A fitted model's guesses for possibly hypothetical materials:

Crystal & Functional & Barrier height for holes going from the film to the substrate [eV] \\
\hline
monoclinic HfO$_{2}$ (11$\bar{1}$) grown on trigonal Mg$_{4}$Ta$_{2}$O$_{9}$ (0001) & ML-r²SCAN+rVV10 with HSE06 band edges & -0.23 \\